compound  symmetry  theory  refractive index at long wavelengths
C<sub>8</sub>H<sub>20</sub>F<sub>6</sub>N<sub>4</sub>O<sub>6</sub>PRh<sub>2</sub>  P-1  ML-r2SCAN+rVV10 shifted to the HSE06 gap  1.77
InSn<sub>2</sub>V<sub>3</sub>(PO<sub>4</sub>)<sub>6</sub>  P1  ML-r2SCAN+U shifted to the HSE06 gap  1.82
BaSrYNbO<sub>6</sub>  P222  ML-r2SCAN shifted to the HSE06 gap  2.02
Cd9V4O18Br2  P-1  ML-r2SCAN shifted to the HSE06 gap  2.04